Values estimated by a neural network for known or invented materials (not calculations)

- rhombohedral Cs$_{12}$Zn$_{5}$Ni$_{5}$Br$_{16}$F$_{16}$ [R$\bar{3}$, No. 148], at a temperature of 300 K: ML-r2SCAN+U isotope-pure lattice thermal conductivity (LTC) 0.57 W/m·K
- a-(Al$_{2}$O$_{3}$)$_{0.325}$(HfO$_{2}$)$_{0.53}$(WO$_{3}$)$_{0.146}$: ML-r²SCAN (remark: a learned potential made the glass) ε$_{s}$ 13.0
- Ge [Fd-3m], Mn on Ge's site: ML-HSE06 (remark: further charges may be stable) trap level E$_{t}$ − E$_{v}$ (-/0) 0.25 eV
- a-Si$_{8}$Se$_{70}$S$_{22}$: ML-r2SCAN with HSE06's shift (remark: a learned potential made the glass; this method failed a lab check) predicted optical gap E$_{opt}$ from Tauc extrapolation 1.65 eV
- orthorhombic GdInO$_{3}$ (gadolinium indate) [Pcca, No. 54]: ML-r2SCANh clamped-ion dielectric permittivity ε(∞) 3.89
- YRh$_{2}$/Si(110) Schottky contact, with Y segregated at the interface: ML-r²SCAN energy per unit interface area -1.02 J/m2
- Zr2IrAu2Zn [Amm2], (111) surface: ML-LDA E$_{vac}$ − E$_{F}$ 4.27 eV
- ZnV2O6 [C2/c]: ML-r²SCAN E$_{f}$ -2.33 eV atom⁻¹
- Sr$_{2}$TiO$_{4}$(001) on a RbLaO$_{2}$(0001) substrate: ML-r2SCAN+rVV10 (remark: this method failed a lab check) interfacial work of separation 0.22 J/m2
- Ni$_{86}$Ta$_{5}$B$_{9}$ amorphous alloy: ML-r²SCAN (remark: a learned potential made the glass) dens. 9.55 g/cm3
- monoclinic BWN$_{3}$ [Cc, No. 9]: ML-r2SCANh E$_{f}$ -0.57 eV atom⁻¹
- Sr2YIO6 [P21/c]: ML-r2SCAN and HSE06 static dielectric constant κ 17.9
- K2AuAsSe4 [P21/m], (10-1) surface: ML-r2SCAN+rVV10 ionization energy 4.33 eV
- hexagonal CeNi$_{2}$Si$_{3}$ [P6/mmm, No. 191]: ML-r²SCAN plasma energy 3.02 eV
- tetragonal TmMg$_{2}$ [I4/mmm, No. 139]: ML-r²SCAN E$_{f}$ -0.05 eV atom⁻¹
- tetragonal NaSn$_{3}$Te$_{2}$(001) surface [I4/mmm, No. 139]: ML-r²SCAN surface energy 0.21 J/m2
- orthorhombic LaLuMgNi$_{3}$B$_{2}$(201) surface [Cmmm, No. 65]: ML-r2SCAN+rVV10 E$_{vac}$ − E$_{F}$ 3.46 eV
- Cu2NiBS4 [I-4], (110) surface: ML-r²SCAN E$_{vac}$ − E$_{F}$ 5.79 eV
- orthorhombic Ca$_{3}$Pt$_{2}$Ga$_{9}$ [Pnma, No. 62], neutral platinum-site vacancy (VPt), Pt-rich growth conditions: ML-r²SCAN E$_{f}$ 2.79 eV
- amorphous Zn62Mg24Ga14 oxide: ML-r2SCAN+rVV10 (remark: a learned potential made the glass) dens. 4.86 g/cm3
- a-Sn$_{18}$Ge$_{30}$Se$_{12}$S$_{40}$: ML-r2SCAN with HSE06's shift (remark: a learned potential made the glass; this method failed a lab check) predicted optical gap E$_{opt}$ from Tauc extrapolation 1.14 eV
- tetragonal AgCd$_{2}$GaS$_{4}$ [I$\bar{4}$2m, No. 121], zinc-on-gallium substitution (ZnGa): ML-HSE06 (remark: further charges may be stable) trap level E$_{t}$ − E$_{v}$ (0/+) 0.03 eV
- orthorhombic YMg$_{2}$Sn$_{3}$ [Cmmm, No. 65]: ML-r²SCAN E$_{f}$ -0.35 eV atom⁻¹
- Sr3MgZn7 [Cmcm]: ML-r²SCAN predicted band gap E$_{g}$ 0.00 eV